Throughout this document, values are a machine-learned model's estimates of what the named functional would produce, not calculations or measurements. Some random noise has been added.

System: a monovacancy with two N and one Ga substituted in its first shell in diamond-cubic germanium (No. 227); functional: ML-estimated HSE06 hybrid DFT; total binding energy (neutral cluster relative to all its separate neutral parts, positive if bound): 3.9 eV.
In this work, the pairing energy (neutral pair from neutral constituents, positive if bound) for Li on the Si site neighboring Pt on the Si site in zinc-blende Si0.5Ge0.5 (ordered alloy structure) at the ML-estimated HSE06 hybrid DFT level is 0.75 eV.
The short answer is that the ML-estimated HSE06 hybrid DFT attachment energy (one extra neutral interstitial joining a neutral cluster, positive if bound) for the Sb3V complex in Ge after capturing a single silver interstitial is 2.6 eV.
Here the total binding energy for a dopant-vacancy complex of composition NBV in elemental silicon-I (remark: all defects neutral) is given by ML-estimated HSE06 hybrid DFT as about 3.25 eV.
Here the binding energy (positive if they attract) (between neutral defects) for Ba on Si's site next to Fe on Si's site in diamond cubic Si (Fd-3m) is given by ML-estimated HSE06 hybrid DFT as 1.5 eV.
In this work, the complex binding energy (positive = bound) for neutral pair from neutral constituents for the Te(Ge)–Cd(Ge) center in α-germanium at the ML-estimated HSE06 hybrid DFT level is 2.3 eV.
